Estimated by a model fitted to DFT

Compound, Case, Functional, Migration barrier [eV]
TeZn, "B hopping between interstitial positions, q=+3", estimated hybrid DFT (HSE06), 1.08